## I4̄2d CdGeAs₂(110) on top of R3̄c InBO₃(101̄1)
ML-r²SCAN+rVV10 with HSE06 band edges results
valence offset (film less substrate): 3.23 eV

## P-3m1 MgAl2C2(10-11) on Pnma MoO3(100)
ML-r²SCAN+rVV10 with HSE06 band edges results
valence offset (film less substrate): 2.71 eV

## Pnma Sb₂S₃(100) on top of C2/m Lu₂Si₂O₇(110)
ML-r²SCAN+rVV10 with HSE06 band edges results
valence offset (film less substrate): 2.40 eV

## C2/c CaGa₄O₇(201̄) on top of F4̄3m GaAs(110)
ML-r²SCAN+rVV10 with HSE06 band edges results
valence offset (film less substrate): -2.74 eV

## P6₃mc CdS(0001)B on top of Pnma Cd₂GeAs₄(100)
ML-r²SCAN+rVV10 with HSE06 band edges results
valence offset (film less substrate): -1.43 eV

## P4/nmm BaHBr(101) on top of R3̄c IrF₃(101̄4), fit 2
ML-r²SCAN+rVV10 with HSE06 band edges results
valence offset (film less substrate): -0.42 eV

## I4₁/a SrWO₄(101) on top of Fdd2 PtF₄(110), fit 3
ML-r²SCAN+rVV10 with HSE06 band edges results
valence offset (film less substrate): 0.47 eV

## P6₃/mmc InSe(0001) on top of P4/nmm Ba₂OTe(001)
ML-r²SCAN+rVV10 with HSE06 band edges results
valence offset (film less substrate): -0.90 eV

## Ibam Na₃AgO₂(110) on top of Pnnm FeAs₂(010)
ML-r²SCAN+rVV10 with HSE06 band edges results
valence offset (film less substrate): -0.18 eV

## Fm-3m PbS(100) on F-43m ZnSe(110)
ML-r²SCAN+rVV10 with HSE06 band edges results
valence offset (film less substrate): 0.78 eV

## Fm3̄m HfO₂(110) on top of P6₃mc BeO(0001)A
ML-r²SCAN+rVV10 with HSE06 band edges results
valence offset (film less substrate): 1.03 eV

## P4/nmm ThOSe(001) on top of P3₁21 GeO₂(101̄0), fit 2
ML-r²SCAN+rVV10 with HSE06 band edges results
valence offset (film less substrate): 2.99 eV

## Cmcm InVO₄(001) on top of I4/mmm Bi₂O₂Se(103)
ML-r²SCAN+rVV10 with HSE06 band edges results
valence offset (film less substrate): -2.03 eV

## R3̄m GeSb₂Te₄(0001) on top of P4mm BaTiO₃(110)
ML-r²SCAN+rVV10 with HSE06 band edges results
valence offset (film less substrate): 2.29 eV

## I41/a CaMoO4(001) on P-3m1 La2O3(01-11), fit 2
ML-r²SCAN+rVV10 with HSE06 band edges results
valence offset (film less substrate): -1.62 eV

## P4/nmm PrOCl(001) on top of C2/m Ga₂O₃(100)
ML-r²SCAN+rVV10 with HSE06 band edges results
remark: 4f levels left out
valence offset (film less substrate): -0.33 eV

## I4̄2d CuAlSe₂(101) on top of Fm3̄m NaF(100)
ML-r²SCAN+rVV10 with HSE06 band edges results
valence offset (film less substrate): 4.22 eV

## P63mc CdSe(11-20) on P-4m2 AlInAs2(100) [zincblende (110)]
ML-r²SCAN+rVV10 with HSE06 band edges results
valence offset (film less substrate): -0.83 eV

## Fm3̄m RbI(100) on top of Fd3̄m Ge(110)
ML-r²SCAN+rVV10 with HSE06 band edges results
valence offset (film less substrate): -2.33 eV

## I222 Ag₂BaSnSe₄(010) on top of C2/c LaNbO₄(221̄)
ML-r²SCAN+rVV10 with HSE06 band edges results
valence offset (film less substrate): 3.30 eV

## Fm-3m LiCl(100) on R-3 MgPdF6(01-12)
ML-r²SCAN+rVV10 with HSE06 band edges results
valence offset (film less substrate): 2.55 eV

## P-1 Mg2V2O7(001) on I41/a CaMoO4(001)
ML-r²SCAN+rVV10 with HSE06 band edges results
valence offset (film less substrate): 0.20 eV

## I41/amd ScVO4(101) on F-43m ErNiSb(100)
ML-r²SCAN+rVV10 with HSE06 band edges results
remark: 4f levels left out
valence offset (film less substrate): -4.07 eV

## I4₁/amd ZrSiO₄(110) on top of P6₃/mmc MoS₂(0001)
ML-r²SCAN+rVV10 with HSE06 band edges results
valence offset (film less substrate): -3.77 eV

## R-3m NaScO2(0001) on Fm-3m GeTe(100)
ML-r²SCAN+rVV10 with HSE06 band edges results
valence offset (film less substrate): -0.47 eV

## Fm3̄m NaI(100) on top of Fd3̄m Ge(110), fit 3
ML-r²SCAN+rVV10 with HSE06 band edges results
valence offset (film less substrate): -2.23 eV

## Pnna GeAsSe(001) on top of Fd3̄m Ge(100)
ML-r²SCAN+rVV10 with HSE06 band edges results
valence offset (film less substrate): -1.49 eV

## R3̄m Bi₂Se₃(0001) on top of I4₁/amd GdVO₄(100)
ML-r²SCAN+rVV10 with HSE06 band edges results
remark: 4f levels left out
valence offset (film less substrate): 2.59 eV

## Cmcm MgTi2O5(110) on I41/a SrAu2O4(100)
ML-r²SCAN+rVV10 with HSE06 band edges results
valence offset (film less substrate): -0.91 eV

## F4̄3m GaN(110) on top of Pm3̄m CsPbCl₃(110)
ML-r²SCAN+rVV10 with HSE06 band edges results
valence offset (film less substrate): -1.18 eV

## P4/nmm SrHCl(001) on top of P4/nmm BaHI(001)
ML-r²SCAN+rVV10 with HSE06 band edges results
valence offset (film less substrate): -0.92 eV

## R3̄m Ge₄As₂Te₇(0001) on top of Pbcn MgTe₂O₅(001)
ML-r²SCAN+rVV10 with HSE06 band edges results
valence offset (film less substrate): 0.73 eV